ML estimates for possibly hypothetical materials (not simulated directly):

Calculations on intermetallic ZrNiPtZn [#119] with ML-r2SCAN yield an incompressibility of 175 GPa.
Calculations on Ba7LiGa5Se15 (barium lithium gallium selenide) [#159] with ML-r²SCAN+rVV10 yield an incompressibility of 36 GPa.
With ML-r2SCAN, we obtain for intermetallic Sn3Ni12Zn [#123] an incompressibility of 186 GPa.
With ML-r2SCAN, we obtain for Ta4Rh5In [P4/mmm] an incompressibility of 233 GPa.